Na4Pu4Cr2Ga4O23 in C2/c was studied in ML-r2SCAN, where its predicted band-gap energy equals 0.51 eV.
K₂Np₂Cu₅Au₂Se₉ in P2/c, #13 was studied in ML-r2SCAN+rVV10, where its predicted band-gap energy equals 0.08 eV.